Machine-learning estimates, not calculations

wurtzite AlN, complex of Cl substituting for N and the Na_i defect at nearest-neighbour separation
functional: ML-estimated HSE06
remark: shallow levels aren't counted
transition level above valence band (+3/+1): 3.87 eV

crystalline InGaZnO4, with Ga and Zn ordered in rows, nearest-neighbor pair of a zinc vacancy and titanium on the indium site
functional: surrogate HSE06
remark: shallow levels aren't counted
thermodynamic +2/+1 level above the valence band: 0.79 eV

diamond cubic Si (Fd$\bar{3}$m), sodium interstitial neighboring vanadium at a substitutional site
functional: estimated HSE06
remark: shallow levels aren't counted
donor level (0/+1) above E$_v$: 0.53 eV

monoclinic ZrO2, complex of a single As atom replacing O and Ni occupying one Zr site at nearest-neighbour separation
functional: ML-estimated HSE06
remark: shallow levels aren't counted
-1/-3 thermodynamic level (from VBM): 3.21 eV

fluorite CaF2, one Ba atom in place of a host Ca atom as a nearest neighbour of C substituting for F
functional: surrogate HSE06
remark: shallow levels aren't counted
(+5/+3) level measured from the valence band maximum: 3.38 eV

rock-salt MgO, Be at a site normally held by Mg in the first coordination shell of a single Zr atom replacing Mg
functional: ML-HSE06
remark: shallow levels aren't counted
(0/-1) level measured from the valence band maximum: 6.25 eV

β-Ga2O3 (C2/m), S at a site normally held by O next to one Cr atom in an interstitial position
functional: ML-estimated HSE06
remark: shallow levels aren't counted
transition level above valence band (+1/0): 3.71 eV

4H-SiC, first-neighbour pair formed by one F atom in place of a host Si atom and a single C interstitial
functional: ML-HSE06
remark: shallow levels aren't counted
ε(0/-1) above the valence band maximum: 1.88 eV

monoclinic HfO2, nearest-neighbour configuration of Se at a site normally held by O and an extra Cr atom between lattice sites
functional: ML-HSE06
remark: shallow levels aren't counted
(+3/+2) level measured from the valence band maximum: 2.05 eV

hexagonal La2O3 (P-3m1), H at an interstitial site adjacent to Ti substituting for La
functional: surrogate HSE06
remark: shallow levels aren't counted
+2/0 level relative to the VBM: 3.25 eV

wurtzite GaN, S_N-V_N complex
functional: ML-HSE06
remark: shallow levels aren't counted
+2/+1 level relative to the VBM: 2.43 eV

rhombohedral LaAlO3, Mg occupying one La site immediately neighbouring the Zn_La substitutional defect
functional: surrogate HSE06
remark: shallow levels aren't counted
transition level above valence band (0/-1): 0.75 eV

h-BN (P63/mmc), interstitial Ni next to interstitial Ni
functional: ML-estimated HSE06
remark: shallow levels aren't counted
+2/+1 thermodynamic level (from VBM): 1.21 eV

beta-Si3N4, first-neighbour pair formed by the C-on-N substitution and S substituting for N
functional: ML-HSE06
remark: shallow levels aren't counted
E(+1/0) − E_VBM: 1.36 eV

theta-Al2O3, I on O's site next to Se on O's site
functional: surrogate HSE06
remark: shallow levels aren't counted
transition level above valence band (+2/+1): 1.22 eV

α-BeO, single C atom replacing O paired with one Te atom in place of a host O atom at nearest-neighbour distance
functional: ML-HSE06
remark: shallow levels aren't counted
+4/+3 thermodynamic level (from VBM): 0.86 eV

rutile TiO2, substitutional Se on the O site with a single H interstitial as its nearest neighbour
functional: ML-HSE06
remark: shallow levels aren't counted
+5/+3 ionization level above the VBM: 0.78 eV

HfZrO4 (Pc), 1NN complex of one Na atom in place of a host Hf atom with the Fe_i defect, an ordered alloy
functional: ML-HSE06
remark: shallow levels aren't counted
location of ε(+3/+1) above the valence band edge: 0.74 eV

bixbyite In2O3, vanadium interstitial paired with the vanadium interstitial
functional: ML-predicted hybrid DFT (HSE06)
remark: shallow levels aren't counted
(3+/2+) CTL above the VBM: 1.69 eV

orthorhombic Si2N2O, vacancy of O next to interstitial Li
functional: surrogate HSE06
remark: shallow levels aren't counted
transition level above valence band (+3/+1): 0.45 eV

diamond (C), complex of a Cu interstitial and interstitial N
functional: ML-predicted HSE06
remark: shallow levels aren't counted
transition level for 0/-1 relative to the VBM: 4.8 eV

rutile SnO2, Cu at a site normally held by Sn adjacent to a single Al atom replacing Sn
functional: ML-estimated HSE06
remark: shallow levels aren't counted
-2/-3 thermodynamic level (from VBM): 2.11 eV

bulk 2H-MoS2, complex of one Cr atom in an interstitial position and the H interstitial at nearest-neighbour separation
functional: ML-HSE06
remark: shallow levels aren't counted
+1/0 thermodynamic level (from VBM): 1.29 eV

tetragonal SrTiO3 (I4/mcm), Ni_Ti substitutional defect next to one P atom in place of a host O atom
functional: ML-predicted HSE06
remark: shallow levels aren't counted
transition level for +3/+1 relative to the VBM: 1.94 eV